{"compound": "InGe4C5", "space_group": "Immm", "system": "(010) surface", "method": "ML-RPBE", "ΔE_CO* (RPBE) [eV]": -0.65}
{"compound": "Li2CdSnSe2O2", "space_group": "P21", "system": "(100) surface", "method": "ML-RPBE", "RPBE adsorption energy of O [eV]": 2.36}
{"compound": "CoFe₃Ta₂(101̄1) slab", "space_group": "R3̄m", "method": "ML-RPBE", "RPBE adsorption energy of H [eV]": -0.71}
{"compound": "Zr₃CsN₄(100) slab", "space_group": "Pmmn", "method": "ML-DFT (r2SCAN)", "meta-GGA (r2SCAN) adsorption energy for *F [eV]": -2.63}
{"compound": "Ni₄Pd₄As(301) slab", "space_group": "I4/mmm", "method": "ML-DFT (r2SCAN)", "meta-GGA (r2SCAN) adsorption energy for *H [eV]": -0.65}
{"compound": "Fe₂USi₂(103) slab", "space_group": "I4/mmm", "method": "ML-RPBE", "RPBE adsorption energy of O [eV]": -1.49}
{"compound": "Pt₆Ni₅Sb(411) slab", "space_group": "Immm", "method": "an ML model of the study of adsorption in HSE06 (starting from r2SCAN+rVV10's structures)", "HSE06-calculated oxygen adsorption energy ΔE_O [eV]": 0.78}
{"compound": "SrZn₂Cs₂(112̄0) slab", "space_group": "R3̄m", "method": "ML-RPBE", "RPBE adsorption energy of H [eV]": -0.20}
{"compound": "Ti₃NbN₄(100) slab", "space_group": "I4/mmm", "method": "an ML model of the study of adsorption in HSE06+D4 (starting from r2SCAN's structures)", "HSE06-D4 adsorption energy of H₂O [eV]": -0.78}
{"compound": "Zn₂BaP₂(101̄1) slab", "space_group": "P3̄m1", "method": "an ML model of the study of adsorption in HSE06 (starting from r2SCAN+rVV10's structures)", "adsorption energy E_ads of CO calculated with the HSE06 hybrid functional [eV]": -0.29}
{"compound": "IrCo₂I₃(131) slab", "space_group": "Cmmm", "method": "ML-RPBE", "RPBE adsorption energy of H [eV]": 0.13}
{"compound": "Ni₈Si₂As(001) slab", "space_group": "C2/m", "method": "ML-DFT (r2SCAN)", "meta-GGA (r2SCAN) adsorption energy for *H [eV]": -0.66}
{"compound": "AlTi4N3", "space_group": "P63/mmc", "system": "(10-10) surface", "method": "ML-DFT (r2SCAN)", "meta-GGA (r2SCAN) adsorption energy for *F [eV]": -2.40}
{"compound": "CeSnO4", "space_group": "C2/c", "system": "(010) surface", "method": "an ML model of the study of adsorption in HSE06 (starting from r2SCAN's structures)", "adsorption energy E_ads of NH₃ calculated with the HSE06 hybrid functional [eV]": -1.09}
{"compound": "La2LuThMgIn2Pd", "space_group": "P21/m", "system": "(101) surface", "method": "ML-DFT (r2SCAN)", "meta-GGA (r2SCAN) adsorption energy for *H [eV]": -0.99}
{"compound": "ZnRaO₂(001) slab", "space_group": "Cmcm", "method": "an ML model of the study of adsorption in HSE06+D4 (starting from r2SCAN's structures)", "F adsorption energy (HSE06+D4) [eV]": 0.03}
{"compound": "CdLaCsS₃(010) slab", "space_group": "Cmcm", "method": "an ML model of the study of adsorption in HSE06+D4 (starting from r2SCAN+rVV10's structures)", "H adsorption energy (HSE06+D4) [eV]": 1.65}
{"compound": "Mg2TaGa2Au3", "space_group": "Pm-3", "system": "(321) surface", "method": "ML-DFT (r2SCAN)", "meta-GGA (r2SCAN) adsorption energy for *H [eV]": -0.61}
{"compound": "Ti₃ScN₅(112̄0) slab", "space_group": "P3m1", "method": "ML-DFT (r2SCAN)", "meta-GGA (r2SCAN) adsorption energy for *H [eV]": -0.96}
{"compound": "FeBSi(110) slab", "space_group": "I4mm", "method": "ML-RPBE", "RPBE adsorption energy of H [eV]": -0.09}
{"compound": "La₄Ge₂C(110) slab", "space_group": "Cmce", "method": "ML-RPBE", "RPBE adsorption energy of H [eV]": -0.49}
{"compound": "Rh₅Sr₂B₂(011̄8) slab", "space_group": "R3̄m", "method": "ML-RPBE", "ΔE_CO* (RPBE) [eV]": -2.43}
{"compound": "Ti8NiSn2", "space_group": "Cm", "system": "(11-1) surface", "method": "ML-RPBE", "RPBE adsorption energy of O [eV]": -3.06}
{"compound": "TmZr5", "space_group": "P-62m", "system": "(10-11) surface", "method": "an ML model of the study of adsorption in HSE06+D4 (starting from r2SCAN's structures)", "HSE06-D4 adsorption energy of CO [eV]": -3.88}
{"compound": "CaRu2Ga2B", "space_group": "P4/mmm", "system": "(112) surface", "method": "an ML model of the study of adsorption in HSE06 (starting from r2SCAN's structures)", "HSE06-calculated hydrogen adsorption energy ΔE_H [eV]": -0.93}
{"compound": "Zn₃Sc₂Si(100) slab", "space_group": "Pmc2₁", "method": "ML-RPBE", "RPBE adsorption energy of C [eV]": 1.75}
{"compound": "HgPd₂Ca₂(001) slab", "space_group": "Immm", "method": "ML-RPBE", "RPBE adsorption energy of H [eV]": -0.10}
{"compound": "Mo2OsIr2", "space_group": "Pnnm", "system": "(110) surface", "method": "ML-RPBE", "RPBE adsorption energy of C [eV]": 1.31}
{"compound": "RhSc₆N₄(116) slab", "space_group": "I4/mmm", "method": "ML-DFT (r2SCAN)", "meta-GGA (r2SCAN) adsorption energy for *F [eV]": -3.12}
{"compound": "Sn₂HgMgSb₄(100) slab", "space_group": "I4̄", "method": "an ML model of the study of adsorption in HSE06+D4 (starting from r2SCAN's structures)", "HSE06-D4 adsorption energy of CO [eV]": -0.43}
{"compound": "Th₃GeSi(110) slab", "space_group": "Cmmm", "method": "an ML model of the study of adsorption in HSE06+D4 (starting from r2SCAN's structures)", "HSE06-D4 adsorption energy of CO [eV]": -2.86}
{"compound": "SnPdY(110) slab", "space_group": "Pmmm", "method": "ML-RPBE", "RPBE adsorption energy of C [eV]": 2.75}